Approximate values: calculated results with some random noise added.

Modelling 1L-ZrNBr/1L-In2Se3-oct (remark: this method failed a lab check: barrier for holes) with approximate r²SCAN+rVV10 with HSE06 band edges, one finds that the hole barrier from In2Se3-oct into ZrNBr is about 0.02 eV.
Approximate r²SCAN+rVV10 with HSE06 band edges predicts the hole barrier from WS2 into WSTe for 1L-WSTe/1L-WS2 (remark: this method failed a lab check: barrier for holes) to be -1.5 eV.
Note that the approximate r²SCAN+rVV10 with HSE06 band edges hole barrier from WSi2N4 into CaI2 for CaI2 on WSi2N4 (remark: this method failed a lab check: barrier for holes) is about 1.28 eV.
We consider 1L-PbO/1L-BiITe (remark: this method failed a lab check: barrier for holes), for which the approximate r²SCAN+rVV10 with HSE06 band edges hole barrier from BiITe into PbO is about -0.40 eV.
Note on 1L-Bi2Se3/1L-In2Se3-oct (remark: this method failed a lab check: barrier for holes): hole barrier from In2Se3-oct into Bi2Se3 with approximate r²SCAN+rVV10 with HSE06 band edges is about -0.74 eV.
Approximate r²SCAN+rVV10 with HSE06 band edges hole barrier from MoSi2N4 into MoSeTe for MoSeTe on MoSi2N4 (remark: this method failed a lab check: barrier for holes): about -0.94 eV.
Our approximate r²SCAN+rVV10 with HSE06 band edges estimate of the hole barrier from MoSSe into MoTeS for 1L-MoTeS/1L-MoSSe (remark: this method failed a lab check: barrier for holes) is 0.13 eV.
Approximate r²SCAN+rVV10 with HSE06 band edges predicts the hole barrier from Cu2WS4 into BiOCl for 1L-BiOCl/1L-Cu2WS4 (remark: this method failed a lab check: barrier for holes) to be 1.84 eV.
With approximate r²SCAN+rVV10 with HSE06 band edges, the hole barrier from SnS2 into MoSi2N4 for 1L-MoSi2N4/1L-SnS2 (remark: this method failed a lab check: barrier for holes) is about -1.12 eV.
The hole barrier from HfSe2 into Mo0.75W0.25Te2 that approximate r²SCAN+rVV10 with HSE06 band edges assigns to 1L-Mo0.75W0.25Te2/1L-HfSe2 (remark: this method failed a lab check: barrier for holes) is about -0.9 eV.
With exchange and correlation described by approximate r²SCAN+rVV10 with HSE06 band edges, the hole barrier from InSe into GaGeTe for GaGeTe on InSe (remark: this method failed a lab check: barrier for holes) is -0.73 eV.
For 1L-BN/1L-PtTeSe (remark: this method failed a lab check: barrier for holes), approximate r²SCAN+rVV10 with HSE06 band edges gives the hole barrier from PtTeSe into BN as about 1.34 eV.
